| Crystal | Symmetry | System | Theory | Remark | Result |
|---|---|---|---|---|---|
| Y₁₇Ge₅Bi₅AsSe₁₆ | Pmma | - | ML-r2SCAN+rVV10 | - | predicted bandgap energy 0.00 eV |
| Al₀.₅Pr₀.₅O₀.₃₃N₀.₇₈ on 4H-SiC | - | - | ML-r2SCAN with hybrid band edges | a learned potential made the glass; this method failed a lab check; 4f levels left out | ΔE_c (Al₀.₅Pr₀.₅O₀.₃₃N₀.₇₈ relative to 4H-SiC) -0.17 eV |
| InCa₃P | C2/m | - | ML-r2SCAN+rVV10 | - | predicted bandgap energy 0.00 eV |
| KAsTe | Pnma | - | ML-r2SCAN+rVV10 | - | bulk modulus B_0 15.3 GPa |
| Ba3Mg3Fe5Sn4F33 | P212121 | - | ML-HSE06 | - | predicted bandgap energy 1.55 eV |
| trigonal SrMg₂As₂(0001)/hexagonal Ru(0001) | - | - | ML-r2SCAN+rVV10 | this method failed a lab check | work of separation W_sep 2.17 J/m^2 |
| TaAlCaO₅ | C2/c | lithium incorporated on the calcium sublattice (Li_Ca) | ML-DD-RSH-CAM | further charges may be stable | acceptor ionization energy (0/−) 2.17 eV |
| TiV5Fe2 | P-4m2 | - | ML-r²SCAN | - | ω_p 3.44 eV |
| Mn3SnO8 | R-3m | - | ML-r2SCAN+U+rVV10 | - | electron effective mass 1.48 mₑ |
| crystalline MnNi on amorphous ZrO2 | - | - | ML-r²SCAN | a learned potential made the glass; this method failed a lab check | metal gate effective work function 4.28 eV |
| a-(Sc₂O₃)₀.₆(Al₂O₃)₀.₂₁(Nb₂O₅)₀.₁₉ | - | - | ML-r²SCAN | a learned potential made the glass | ε_s 19.3 |
| bilayer Zr5P2Te4 | - | - | ML-r2SCAN+rVV10 | this method failed a lab check | ideal work of separation 0.381 J/m^2 |
| amorphous Ge52Se21Te27 | - | - | ML-r2SCAN+D3 | a learned potential made the glass | ΔE_f -0.01 eV per atom |
| Cr₃Nb₈Pr₃Ge₉C | R-3m | neutral germanium vacancy (V_Ge), in the germanium-rich limit | ML-r²SCAN | - | formation energy E_f 2.90 eV |
| a-Zn₀.₄Si₀.₃₉Sc₀.₂₁O₀.₈₉₃N₀.₄₀₁ | - | - | ML-HSE06 | a learned potential made the glass | predicted bandgap with tail states 3.82 eV |
| Cu₂Ba₃O₅ | P222₁ | - | ML-r²SCAN | - | formation enthalpy -2.03 eV per atom |